| formula | theory | remark | predicted bandgap energy with band tails omitted [eV] |
|---|---|---|---|
| non-crystalline As-Se-Si-Te (26 at.% Se, 23 at.% Si and 5 at.% Te, balance As) | ML-HSE06 hybrid DFT | a learned potential made the glass | 2.01 |